Learned estimates of DFT results for known or invented materials.

Calculations on Nb4NiGe3Se [Pnma] with ML-DFT-PBEsol yield an estimated band gap of 0.0 eV.

With ML-r2SCAN with HSE06 band edges, we obtain for Dy on Hf's site in HfMo2O8 [C2/c] (in the growth that favours it most) (remark: further charges may be stable) a formation energy with Fermi level in mid gap of 1.3 eV.

Calculations on NO(AsO4) [Cc] with ML-DFT-r2SCAN (remark: without LO-TO splitting) yield a highest zone-center phonon frequency of 1460 cm⁻¹.

With ML-r2SCAN, quasi-harmonic to first order, we obtain for orthorhombic MgSn3O6 [Immm] a mean linear thermal expansion at 300 K by r2SCAN of 9 10⁻⁶/K.

With ML-r2SCAN+rVV10, we obtain for monoclinic Ce4Ni3N7 [Pm] a formation energy of -1.1 eV per atom.

Calculations on triclinic Fr7Be4HgH7I24 [P-1] with ML-r2SCANh yield an electronic permittivity of 3.4.

Calculations on oxygen-site nitrogen (N(O)) in cubic SrY2O4 [Fd-3m] with ML-r2SCAN with HSE06 band edges (remark: further charges may be stable) yield a transition level above valence band (0/-1) of 2.3 eV.

Calculations on the junction between BiGaO3 and NaSbO3 (substrate: Sr0.5Pb0.5TiO3(001)) with an ML model of a dielectric-dependent hybrid + spin-orbit coupling (remark: this method failed a lab check) yield a hole barrier from the first layer into the second of 1.6 eV.

With ML-r2SCAN+rVV10, we obtain for V(110) on LaInO3(001) (orthorhombic perovskite structure) (remark: this method failed a lab check) a work of separation of 3.7 J/m².

With ML-DFT-r2SCAN, we obtain for tetragonal Ba2BiIrO5 [I4/mmm] (remark: without LO-TO splitting) a highest zone-center phonon frequency of 639 cm⁻¹.

Calculations on monoclinic BaP3 [P2_1/c] with ML-r2SCAN and r2SCAN+rVV10 yield a static dielectric constant of 15.

With ML-DFT-HSE06, we obtain for SrAlTaO5 [C2/c] an electronic permittivity of 3.5.

Calculations on orthorhombic Na6Nb3NiN7 [Cmcm] with ML-r2SCAN+rVV10 yield a shear modulus of 33 GPa.

Calculations on copper-site magnesium (Mg(Cu)) in tetragonal Cu2BeSiS4 [I-42m] with ML-DFT-HSE06 (remark: further charges may be stable) yield a transition level above valence band (+1/0) of 2.4 eV.

Calculations on the junction between Mg0.25Cd0.75S and Al0.8125Ga0.1875As0.75Sb0.25 (substrate: GaAs(001)) with ML-HSE06 + spin-orbit coupling (remark: this method failed a lab check) yield a hole barrier from the first layer into the second of -1.8 eV.

With ML-DFT-r2SCAN, we obtain for the (111) surface of HfTaNbON4 [Cmc21] a surface energy of 1.4 J/m².

Calculations on Cs3Pa3As2P4 [P-3m1] with ML-DFT-r2SCAN yield a formation energy of -1.0 eV per atom.

With ML-DFT-r2SCAN, we obtain for Sr2Si [Pnma] (at 300 K) an isotopically pure lattice thermal conductivity of 1.6 W/(m K).

With ML-r2SCAN+rVV10, we obtain for monoclinic Ag3Ga2P3 [P2] a shear modulus of 32 GPa.

Calculations on amorphous Ti0.9Zr0.1O1.71N0.19 on GaN with ML-r2SCAN with hybrid band edges (remark: a learned potential made the glass; this method failed a lab check) yield an electron barrier of 0.4 eV.

Calculations on monoclinic BaTeF6 [P2_1/c] with ML-DFT-r2SCAN yield a static dielectric constant of 10.

With ML-r2SCAN with hybrid band edges, we obtain for the a-Si0.7Mg0.3O1.7/Si heterojunction (remark: a learned potential made the glass; this method failed a lab check) an electron barrier of 2.5 eV.

Calculations on monoclinic NaRaScSi2O7 [P2_1/m] with ML-DFT-r2SCAN yield an electronic permittivity of 3.1.

With ML-DFT-r2SCAN, we obtain for the a-ZrO2/largely disordered ZrPd interface (remark: a learned potential made the glass) a unrelaxed work of separation of 4.1 J/m².